Estimated by a model fitted to DFT

| crystal | functional | remark | interfacial work of separation [J m⁻²] |
|---|---|---|---|
| P63/mmc Co(10-10) on P63/mmc Ru(10-10) | ML-estimated r2SCAN+rVV10 | - | 4.6 |
| Pm-3m MgAu(110) on P-6m2 MoP(10-10) | ML-estimated r2SCAN+rVV10 | - | 2.1 |
| tetragonal TaO<sub>2</sub>(100) with a hexagonal HfB<sub>2</sub>(0001) overlayer | ML-estimated r2SCAN+rVV10 | - | 3.1 |
| cubic PtAl(100) with a L21 Co<sub>2</sub>MnGe(111) overlayer | ML-estimated r2SCAN+rVV10 | - | 3.7 |
| orthorhombic La<sub>3</sub>TaO<sub>7</sub>(110) with a tetragonal NbAs(001) overlayer | ML-estimated r2SCAN+rVV10 | this method failed a lab check: work of separation | 2 |
| fcc Rh(100) with an orthorhombic CoGe<sub>2</sub>(111) overlayer | ML-estimated r2SCAN+rVV10 | - | 4.5 |
| MAX-phase Ti<sub>2</sub>AlN(0001) with a tetragonal Hf<sub>3</sub>Ge<sub>2</sub>(111) overlayer | ML-estimated r2SCAN+rVV10 | - | 4 |
| orthorhombic AlTaO<sub>4</sub>(010) with a hexagonal ZrNi<sub>3</sub>(10-11) overlayer | ML-estimated r2SCAN+rVV10 | this method failed a lab check: work of separation | 2.3 |
| rhombohedral Ti<sub>5</sub>Al<sub>2</sub>C<sub>3</sub>(0001) with a cubic Nb<sub>3</sub>Sn(110) overlayer | ML-estimated r2SCAN+rVV10 | - | 4.1 |
| P4/mmm MnPt(001) on Fm-3m Pt(100) | ML-estimated r2SCAN+rVV10 | - | 6 |
| cubic InAs(110) with a perovskite LaLuO<sub>3</sub>(001) overlayer | ML-estimated r2SCAN+rVV10 | - | 1.3 |
| Pm-3m HoHg(100) on P21/c MoO2(10-1) | ML-estimated r2SCAN+rVV10 | - | 3.6 |
| cubic NaF(100) with a cubic Mg<sub>2</sub>Ge(111) overlayer | ML-estimated r2SCAN+rVV10 | - | 0.5 |
| cubic Si(100) with an α-Th(100) overlayer | ML-estimated r2SCAN+rVV10 | this method failed a lab check: work of separation | 2.7 |
| I-42m Ag2ZnSnS4(001) on Cmc21 HfGeTe4(010) | ML-estimated r2SCAN+rVV10 | - | 0.4 |
| cubic KCl(100) with a L21 Co<sub>2</sub>FeAl(100) overlayer | ML-estimated r2SCAN+rVV10 | this method failed a lab check: work of separation | 0.4 |
| hexagonal Si<sub>3</sub>N<sub>4</sub>(10-10) with a tetragonal KInTe<sub>2</sub>(100) overlayer | ML-estimated r2SCAN+rVV10 | - | 0.7 |
| γ-Li<sub>3</sub>PO<sub>4</sub>(100) with a cubic YZn(110) overlayer | ML-estimated r2SCAN+rVV10 | this method failed a lab check: work of separation | 1.2 |
| trigonal Sc<sub>2</sub>C(0001) with a tetragonal CuAu(101) overlayer | ML-estimated r2SCAN+rVV10 | - | 3.4 |
| scheelite-type HfGeO<sub>4</sub>(001) with a cubic CdTe(110) overlayer | ML-estimated r2SCAN+rVV10 | - | 0.3 |
| Fm-3m Rh(111) on Fm-3m Ac(111) | ML-estimated r2SCAN+rVV10 | - | 3.9 |
| hexagonal Tc(10-10) with a tetragonal WSi<sub>2</sub>(001) overlayer | ML-estimated r2SCAN+rVV10 | - | 4.7 |
| P63/mmc Ta3AlC2(0001) on P4/nmm CuMnAs(001) | ML-estimated r2SCAN+rVV10 | - | 4.3 |
| cubic ZnAl<sub>2</sub>O<sub>4</sub>(110) with a cubic CuI(110) overlayer | ML-estimated r2SCAN+rVV10 | - | 0.7 |